Surrogate-model predictions

baddeleyite-type HfO₂, O interstitial adjacent to vanadium at an interstitial site
functional: surrogate hybrid DFT (HSE06)
remark: shallow levels aren't counted
(3-/2-) defect level above the top of the valence band: 5.32 eV